| compound | space group | case | theory | remark | result |
|---|---|---|---|---|---|
| a-Y–Ge–Te (26 at.% Y, 22 at.% Ge and 52 at.% Te) | - | - | ML-r²SCAN+rVV10 | a learned potential made the glass | formation energy per atom (E_form) -0.66 eV/atom |
| tetragonal InZnHf2 | P4/mmm | - | ML-r2SCAN | - | enthalpy of formation -0.21 eV/atom |
| trigonal Ca2Ba3As2Te2 | P321 | neutral missing tellurium atom, Te-rich | ML-r²SCAN+rVV10 | - | formation energy E_f 4.57 eV |
| AlGaAs (Al content 37.5%)–InGaAs (In content 12.5%) heterointerface grown on GaAs(001) | - | - | ML-HSE06 + SOC | this method failed a lab check | ΔEv (Al0.375Ga0.625As relative to In0.125Ga0.875As) -0.27 eV |